A fitted model's guesses for possibly hypothetical materials.

1. melt-quenched amorphous Au73Ni23Ta4: ML-r²SCAN (remark: a learned potential made the glass) E_form 0.0 eV/atom
2. In0.375Ga0.625As0.8125P0.1875/GaP0.9375Sb0.0625 on GaP(001): ML-HSE06 with spin–orbit coupling (remark: this method failed a lab check) band offset CBM(GaP0.9375Sb0.0625) − CBM(In0.375Ga0.625As0.8125P0.1875) 0.3 eV
3. LaAsO [P2_1/m]: ML-HSE predicted E_gap 0.0 eV
4. ZnPr2S4 [Cmcm]: ML-r²SCAN G-modulus 24 GPa
5. TiAl(101) [P4/mmm] on a B6As(01-12) [R-3m] substrate: ML-r2SCAN+rVV10 with HSE06 band edges (remark: this method failed a lab check) barrier height ΦBn 1.1 eV
6. interface between crystalline W3HfC4 and a-Al2O3: ML-r²SCAN (remark: a learned potential made the glass) work of separation W_sep without relaxation 1.4 J/m^2
7. ordered SrRuCuGa0.5Al0.5 [P-4m2]: ML-r²SCAN compression modulus 62 GPa
8. B24As3P [R3m]: ML-r²SCAN mean κ_lat at 300 K with no phonon–isotope scattering (r2SCAN phonon BTE) 123 W m-1 K-1